A machine-learned model estimated all of the following values to approximate the stated functional; they are not calculations or measurements. Some random noise has been added.

With exchange and correlation described by ML-r2SCAN, the best-site segregation energy for the TiRu/Si(001) interface with N occupying one Si site (remark: an idealized interface) is -2.2 eV.
For a defect pair in zinc-blende ZnTe with the Cl_i defect next to the F-on-Te substitution, the pairing energy (isolated neutral defects minus neutral pair, positive if bound) at the ML-HSE06 level of theory is 4.1 eV.
The ML-HSE06 result for the defect-pair binding energy (all species neutral, positive for attraction) of the first-neighbour pair formed by an interstitial Zn atom and interstitial Mn in HfZrO4 (Pc) is 0.24 eV.
The pairing energy (isolated neutral defects minus neutral pair, positive if bound) obtained with ML-HSE06 for Pt substituting for Ge next to a single Ba atom replacing Ge in SiGe is about 0.8 eV.
This section concerns the first-neighbour pair formed by the Pd interstitial and substitutional Se on the O site in polar orthorhombic HfO2, whose association energy (energy released on pairing, with all species neutral) in ML-HSE06 is 0.7 eV.
The table lists the ML-r2SCAN+rVV10 relaxed work of separation (cost per unit area of detaching the film, with the impurity on the more favourable face) for a layer of W(110) on a substrate of rock salt-type CaO(110) with O at an areal density of 13.9 nm^-2 sandwiched between them (remark: this method failed a lab check: a work of adhesion's change between two substrates) as 2.0 J/m².
The association energy (energy released on pairing, with all species neutral) for interstitial Pt next to an extra Pt atom between lattice sites in germanium, according to ML-HSE06, is about 0.75 eV.
The table lists the ML-r2SCAN relaxed separation work for In(101) deposited over 13.1 atoms/nm² of Si on rock salt-type NaF(001) (remark: not checked against measurements) as 0.2 J/m².
The ML-HSE06 total binding energy (energy released on assembling the neutral cluster from isolated neutral defects) for a vacancy with one Se and three Be on neighbouring lattice sites in Si (Fd-3m) is about 7.5 eV.
The ML-r2SCAN result for the relaxed work of separation (impurity left on the energetically preferred surface) of Sn(100) on ZrO2(001) (tetragonal zirconia structure) with 1.2e15 O atoms per square centimetre where the two meet (remark: not checked against measurements) is 0.6 J/m2.
For the neutral-pair binding energy (positive when the pair is more stable than its separate neutral parts) of the nearest-neighbour pair of Zr substituting for In and the N interstitial in In2O3, ML-HSE06 yields 2.1 eV.
The ML-HSE06 pairing energy (isolated neutral defects minus neutral pair, positive if bound) for an added Ru atom on top of the layer immediately neighbouring one C atom in place of a host W atom in monolayer WSe2 is 5.52 eV.
The ML-r2SCAN result for the dopant segregation energy of interstitial Ni located at the Ge(001)/Sr (fcc) boundary (remark: an idealized interface) is about -1.4 eV.
Estimated minimum segregation energy (interface minus semiconductor interior, at the most favourable site) for the Be-on-Ge substitution placed at the V3Si-on-Ge(110) interface (remark: an idealized interface) (ML-r2SCAN): -1.43 eV.
Going by ML-r2SCAN, the segregation energy for B on a host lattice site at the interface that Si(111) forms with Cr (remark: an idealized interface) should be -0.8 eV.
At the ML-HSE06 level, the pair binding energy (energy of the isolated neutral defects minus that of the neutral pair) for a complex of a single Be atom replacing Ge and Hf at a site normally held by Ge at nearest-neighbour separation in SiGe is 0.41 eV.
